Approximate values from a learned model for known or invented materials (not simulated directly).

| Crystal | Symmetry | Theory | Highest longitudinal-optic mode frequency at the Brillouin zone centre [1/cm] |
|---|---|---|---|
| KZn2GaP2S9 | C2/c | ML-r2SCAN+rVV10 | 606 |
| Ba2 O6 Sr1 Te1 | Fm3̄m, No. 225 | ML-r²SCAN | 751 |
| O3 Pt1 V1 | P4mm, No. 99 | ML-r2SCAN+U | 857 |
| As3 Fe1 O12 Ti1 Zn1 | R3c, No. 161 | ML-r2SCAN+U | 1000 |
| InAl3SbAs3 | R3m | ML-r²SCAN | 374 |
| Li1 Sc1 Se2 | R3̄m, No. 166 | ML-r²SCAN | 338 |
| Mg2InF7 | P21/c | ML-r²SCAN | 619 |
| Ba1 Mg1 S4 Sn1 | Fdd2, No. 43 | ML-r2SCAN+rVV10 | 421 |
| Cr1 Er1 F6 | P312, No. 149 | ML-r2SCAN+U | 652 |
| Ca4HgRh2F16 | P2 | ML-r²SCAN | 599 |
| Mg₂NCl (magnesium nitride chloride) | R3̄m, No. 166 | ML-r²SCAN | 667 |
| F2 Fe3 O2 | Pmma, No. 51 | ML-r2SCAN+U | 604 |
| FrHCO2 | Pnna | ML-r²SCAN | 2770 |
| Ca4Sn3Pb2Cl18 | P-31m | ML-r2SCAN+rVV10 | 287 |
| Y₂Te₃ (diyttrium tritelluride) | P2₁/m, No. 11 | ML-r²SCAN | 208 |
| F7 Hf1 Pr1 | P2₁, No. 4 | ML-r2SCAN+U | 631 |
| Ag1 F3 Fe1 | Cmcm, No. 63 | ML-r2SCAN+U | 477 |
| Sr₂SnO₄ (distrontium stannate) | Imma, No. 74 | ML-r²SCAN | 638 |
| KCuSe | P4/nmm | ML-r²SCAN | 193 |
| As2 Mn1 O8 Sn1 | C2/m, No. 12 | ML-r²SCAN | 944 |
| Ba3 Ca2 S8 Sn3 | P1, No. 1 | ML-r2SCAN+rVV10 | 326 |
| Hg1 O3 Zn2 | Immm, No. 71 | ML-r²SCAN | 549 |
| Ba2 Mg1 Sn3 Te6 | C2/m, No. 12 | ML-r2SCAN+rVV10 | 190 |
| Ba1 Bi2 Ca3 O1 | I4mm, No. 107 | ML-r2SCAN+rVV10 | 335 |